Throughout this document, values are a machine-learned model's estimates of what the named functional would produce, not calculations or measurements. Some random noise has been added.

The defect-defect binding energy for the nearest-neighbour configuration of substitutional Cd and a single Sr atom replacing Si in silicon (remark: all defects neutral), according to estimated HSE06, is 1.8 eV.
Estimated r2SCAN segregation energy per atom (most stable interface position minus a position inside the semiconductor) for a substitutional Mg atom in the interfacial region of amorphous TiO2/Ge(001) (remark: an idealized interface; a learned potential made the glass): -2.7 eV.
For the first-neighbour pair formed by one Ru atom in an interstitial position and one Hf atom in an interstitial position in germanium (remark: all defects neutral), estimated HSE06 gives the pairwise binding energy as about 1.8 eV.
When a pair of adjacent defects in ZnO (P63mc) comprising a vacant Zn site and Ni occupying one Zn site is treated with estimated HSE06, the neutral-pair binding energy is 2.29 eV.
Using estimated r2SCAN, we find that the interfacial segregation energy (energy at the preferred interface site, taking the semiconductor interior as zero) for In occupying one Si site at the interface that Si(110) forms with BaGe6 (remark: an idealized interface) is -1.9 eV.
Q: What is the estimated HSE06 pair stabilization energy (energy saved by combining two neutral defects into a neutral complex) for Y on the Si sublattice next to Al occupying one Ge site in SiGe, ordered as zinc blende (the real alloy is random)? A: 0.82 eV.
Estimated r2SCAN | the La2Ni3/Si(110) heterointerface hosting an extra Ti atom between lattice sites (remark: an idealized interface) | interfacial dopant segregation energy | about -2.2 eV
The estimated r2SCAN+rVV10 impurity-modified work of separation for IrO2(110) (rutile structure) covered first with C at a dose of 3.8e14 cm^-2 and then with Au(001) (remark: this method has passed no lab check, and failed one on pairs that react) is 1.50 J/m².
The value we adopt for the estimated HSE06 pair binding energy (energy of the isolated neutral defects minus that of the neutral pair) of the first-neighbour pair formed by a single As vacancy and an extra Mo atom between lattice sites in BAs is about 4.4 eV.
Modelling an interstitial Fe atom at the interface between amorphous Sn0.6Zn0.4O1.6 and Si(001) (remark: an idealized interface; a learned potential made the glass) with estimated r2SCAN, one finds that the dopant segregation energy (best interface site relative to the semiconductor interior, negative if the interface is preferred) is -0.1 eV.
[estimated HSE06] The defect binding energy (pair and separate parts all uncharged, positive means bound) for the Mn adatom and F substituting for S in adjacent positions in the monolayer MoS2 lattice is about 2.2 eV.
If you need the interfacial work of separation for an overlayer of Pt(111) on baddeleyite-type HfO2(-111) with F impurities at 3.4e14 cm⁻² at the buried interface (remark: this method failed a lab check: a work of adhesion's change between two substrates), estimated r2SCAN+rVV10 gives about 1.57 J/m².
